Machine-learning estimates, not calculations

{"formula": "4H-CSi", "case": "aluminum substitutional on silicon next to a nitrogen substitutional on carbon", "xc": "surrogate HSE", "binding energy (positive if they attract) (Al_Si(-1) + N_C(+1) → Al_Si–N_C(0)) [eV]": 0.96}
{"formula": "rutile GeO2", "case": "hydrogen interstitial next to the potassium interstitial", "xc": "ML-estimated HSE", "binding energy (positive if they attract) (H_i(+1) + K_i(+1) → H_i–K_i(+2)) [eV]": -0.16}
{"formula": "HfSiO4", "sg": "I41/amd", "case": "Na on Si's site next to Y on Hf's site", "xc": "ML-predicted HSE", "remark": "shallow levels aren't counted", "transition level above valence band (-2/-3) [eV]": 2.82}
{"formula": "fluorite-type CaF2", "case": "potassium–vacancy pair moving on the calcium sublattice, 3- charge state", "xc": "surrogate r²SCAN", "migration barrier [eV]": 2.36}
{"formula": "h-BN", "case": "fluorine substitutional on nitrogen next to a nitrogen vacancy", "xc": "estimated HSE", "remark": "shallow levels aren't counted", "transition level below conduction band (0/-1) [eV]": 1.39}
{"formula": "CdTe", "case": "P(i) migration, neutral charge state", "xc": "ML-predicted HSE", "migration barrier [eV]": 0.62}
{"formula": "alpha-quartz O2Si", "sg": "P3221", "case": "silicon vacancy next to the potassium interstitial", "xc": "surrogate HSE", "binding energy (positive if they attract) (v_Si(-1) + K_i(+1) → v_Si–K_i(0)) [eV]": 3.41}
{"formula": "m-HfO2", "case": "hafnium vacancy next to the potassium interstitial", "xc": "ML-HSE", "remark": "shallow levels aren't counted", "transition level below conduction band (+1/0) [eV]": 4.14}